Neural-network predictions for known or invented materials (not simulated directly)

Within ML-DD-RSH-CAM with spin-orbit coupling, lanthanum sesquioxide in C2/m is found to have an estimated band gap of 6.23 eV.
Within ML-r2SCAN with HSE06's shift, amorphous Na-In-Se-Te (23 at.% In, 21 at.% Se and 15 at.% Te, balance Na) (remark: a learned potential made the glass; this method failed a lab check) is found to have an estimated Tauc gap of 1.45 eV.
the AlGaAs (Al fraction 0.5)–AlGaP (Al fraction 0.375) heterointerface on a (001) GaAs substrate was studied in ML-HSE06+SOC (remark: this method failed a lab check), where its electron barrier from the first layer into the second equals -0.43 eV.
Co at the Zn position in Sr3ZnSb2O9 in P-3m1 (growth conditions giving the lowest defect formation energy) was studied in ML-r2SCAN with HSE06 band edges (remark: further charges may be stable), where its formation energy with Fermi level in mid gap equals -0.56 eV.
Within ML-r2SCAN+rVV10, amorphous In-Zn-Al-O (cation ratio In:Zn:Al = 87:7:6) (remark: a learned potential made the glass) is found to have a formation energy of -1.85 eV/atom.
Within ML-HSE06, the (100) surface of Ba2Pt3O8 in C2/m (from the bulk band edges) is found to have an ionization energy of 2.49 eV.
GaN with a P0.7Ho0.3O1.5 overlayer was studied in ML-r2SCAN with hybrid band edges (remark: a learned potential made the glass; this method failed a lab check; 4f levels left out), where its electron barrier equals 4.01 eV.
Ni2IrZnN in P4/mmm was studied in ML-r²SCAN, where its formation energy equals -0.04 eV/atom.
The (021) surface of Hf2Zn in Cmcm was studied in ML-r²SCAN, where its surface energy equals 2.00 J/m2.
Within ML-r²SCAN, Ba4OF6 in P42/nmc (at T = 300 K) is found to have an isotopically pure lattice thermal conductivity of 4.0 W/(m K).
amorphous Ta61Hf32Al7 oxide was studied in ML-r²SCAN (remark: a learned potential made the glass), where its static dielectric constant equals 17.3.
Within ML-r2SCAN with hybrid band edges, ML WSe2 with a Ti0.8P0.2O2.1 overlayer (remark: a learned potential made the glass; this method failed a lab check) is found to have an electron barrier of -0.24 eV.
Interstitial Li in ZnSiBiTe4 in P-1 (in the growth that favours it most) was studied in ML-r2SCAN with HSE06 band edges (remark: further charges may be stable), where its formation energy with Fermi level in mid gap equals 0.40 eV.
Within ML-r²SCAN, Sr2YGa3Si4O16 in Cc is found to have a mean electron effective mass of 0.47 m_e.
Within ML-r2SCAN+rVV10 with HSE06 band edges, the TiSi2(021) [Cmcm]/SiO2(001) [P41212] interface (remark: this method failed a lab check) is found to have an electron barrier of 3.09 eV.
ML GeS on a Sb(01-12) electrode was studied in ML-r2SCAN+rVV10 with HSE06 band edges (remark: this method failed a lab check), where its electron barrier equals 1.14 eV.